| Formula | Space group | Method | Vibrational Helmholtz energy A_vib at 298 K [meV atom⁻¹] |
|---|---|---|---|
| CrNb₈ | I4/mmm | ML-r²SCAN | -27 |
| WCuRa₂O₆ | I4/mmm | ML-r²SCAN | 15 |
| WMgSeO₆ | Cm | ML-r²SCAN | 45 |
| glaserite-type Cr₂NaK₃O₈ | - | ML-r²SCAN | 20 |
| ZrCu₂O₄ | P4₃22 | ML-r²SCAN | 34 |
| Y₁₇Ba₂ | R3̄m | ML-r²SCAN | -60 |
| YCaP₇O₂₀ | C2/c | ML-r²SCAN | 75 |
| MgB2Te4 | I-4 | ML-r2SCAN+rVV10 | -8 |